a-Ge-Te-Se (36 at.% Te and 20 at.% Se, balance Ge)
functional: ML-r2SCAN+rVV10
remark: a learned potential made the glass
formation energy: -0.01 eV atom⁻¹

Co-B-Ni metallic glass (34 at.% B and 24 at.% Ni, balance Co)
functional: ML-DFT (r2SCAN)
remark: a learned potential made the glass
formation energy: -0.05 eV atom⁻¹

a-Ti-Hf-S (24 at.% Hf and 19 at.% S, balance Ti)
functional: ML-r2SCAN+rVV10
remark: a learned potential made the glass
formation energy: -0.57 eV atom⁻¹

amorphous Si75H25 at 2.163 g/cm³
functional: ML-r2SCAN+rVV10
remark: a learned potential made the glass
formation energy: 0.23 eV atom⁻¹

amorphous Mo52Si48 oxynitride with 41% N
functional: ML-r2SCAN+rVV10
remark: a learned potential made the glass
formation energy: -1.87 eV atom⁻¹

amorphous hafnium aluminum zirconium oxide (Hf0.69Al0.15Zr0.16O1.925)
functional: ML-r2SCAN+rVV10
remark: a learned potential made the glass
formation energy: -3.65 eV atom⁻¹

amorphous Ti33Si24Al22Sc21 oxide
functional: ML-r2SCAN+rVV10
remark: a learned potential made the glass
formation energy: -3.29 eV atom⁻¹

a-Te-S-Al (29 at.% S and 19 at.% Al, balance Te)
functional: ML-r2SCAN+rVV10
remark: a learned potential made the glass
formation energy: -0.34 eV atom⁻¹

a-Se-Y-Te (33 at.% Y and 11 at.% Te, balance Se)
functional: ML-r2SCAN+rVV10
remark: a learned potential made the glass
formation energy: -1.45 eV atom⁻¹

amorphous Ni59Lu34Zr7 oxide
functional: ML-r2SCAN+rVV10
remark: a learned potential made the glass
formation energy: -2.60 eV atom⁻¹

a-Si29.5Y6O57.4N7.1
functional: ML-r2SCAN+rVV10
remark: a learned potential made the glass
formation energy: -2.86 eV atom⁻¹

amorphous Si59Mg38P3 oxide
functional: ML-r2SCAN+rVV10
remark: a learned potential made the glass
formation energy: -2.96 eV atom⁻¹

a-Hf-B-O (cation ratio Hf:B = 85:15)
functional: ML-r2SCAN+rVV10
remark: a learned potential made the glass
formation energy: -3.57 eV atom⁻¹

amorphous titanium tellurium aluminum oxide (Ti0.54Te0.27Al0.19O1.905)
functional: ML-r2SCAN+rVV10
remark: a learned potential made the glass
formation energy: -2.66 eV atom⁻¹

amorphous zinc germanium silicon oxide (Zn0.44Ge0.29Si0.27O1.56)
functional: ML-r2SCAN+rVV10
remark: a learned potential made the glass
formation energy: -2.06 eV atom⁻¹

amorphous Si83C11H5Se1 at 2.171 g/cm³
functional: ML-r2SCAN+rVV10
remark: a learned potential made the glass
formation energy: 0.29 eV atom⁻¹

a-Se-Te-As (23 at.% Te and 16 at.% As, balance Se)
functional: ML-r2SCAN+rVV10
remark: a learned potential made the glass
formation energy: 0.06 eV atom⁻¹

amorphous tin silicon hafnium indium oxide (Sn0.5Si0.27Hf0.17In0.06O1.97)
functional: ML-r2SCAN+rVV10
remark: a learned potential made the glass
formation energy: -2.37 eV atom⁻¹

amorphous Bi69Al26Hf5 oxide
functional: ML-r2SCAN+rVV10
remark: a learned potential made the glass
formation energy: -1.92 eV atom⁻¹

a-Si-Zr-Ti-B (37 at.% Zr, 18 at.% Ti and 7 at.% B, balance Si)
functional: ML-DFT (r2SCAN)
remark: a learned potential made the glass
formation energy: -0.57 eV atom⁻¹

amorphous Ti71Al29
functional: ML-DFT (r2SCAN)
remark: a learned potential made the glass
formation energy: -0.14 eV atom⁻¹

amorphous aluminum germanium indium oxide (Al0.55Ge0.29In0.16O1.645)
functional: ML-r2SCAN+rVV10
remark: a learned potential made the glass
formation energy: -2.50 eV atom⁻¹

a-Se-Sb-As (32 at.% Sb and 21 at.% As, balance Se)
functional: ML-r2SCAN+rVV10
remark: a learned potential made the glass
formation energy: -0.09 eV atom⁻¹

Ti-W metallic glass (29 at.% W, balance Ti)
functional: ML-DFT (r2SCAN)
remark: a learned potential made the glass
formation energy: 0.17 eV atom⁻¹

a-B-C (18 at.% C, balance B, mass density 1.886 g cm⁻³)
functional: ML-r2SCAN+rVV10
remark: a learned potential made the glass
formation energy: 0.36 eV atom⁻¹

a-Ge-Se-Ga (27 at.% Se and 18 at.% Ga, balance Ge)
functional: ML-r2SCAN+rVV10
remark: a learned potential made the glass
formation energy: -0.10 eV atom⁻¹

a-Si23.4Mg17.4B1.7O39.1N18.4
functional: ML-r2SCAN+rVV10
remark: a learned potential made the glass
formation energy: -2.33 eV atom⁻¹

amorphous Mg52Ni32Hf16 oxide
functional: ML-r2SCAN+rVV10
remark: a learned potential made the glass
formation energy: -2.74 eV atom⁻¹

a-Bi-La-Ba-O (cation ratio Bi:La:Ba = 84:9:7)
functional: ML-r2SCAN+rVV10
remark: a learned potential made the glass
formation energy: -1.58 eV atom⁻¹

a-Si-Te-As (42 at.% Te and 12 at.% As, balance Si)
functional: ML-r2SCAN+rVV10
remark: a learned potential made the glass
formation energy: 0.07 eV atom⁻¹

amorphous K85Fe9Si6 oxide
functional: ML-r2SCAN+rVV10
remark: a learned potential made the glass
formation energy: -1.78 eV atom⁻¹

amorphous Hf52Ge36Si12 oxide
functional: ML-r2SCAN+rVV10
remark: a learned potential made the glass
formation energy: -2.88 eV atom⁻¹